Rough figures, taken from calculations and perturbed at random

| formula | space group | system | functional | remark | complex binding energy for Va<sub>Al</sub>′′′ + Va<sub>N</sub><sup>•</sup> → (Va<sub>Al</sub>–Va<sub>N</sub>)′′ (energy released on pairing) [eV] |
|---|---|---|---|---|---|
| wurtzite AlN | P63mc | vacancy of Al next to a vacancy of N | approximate HSE06 | v_Al can rearrange into a lower defect | 3.12 |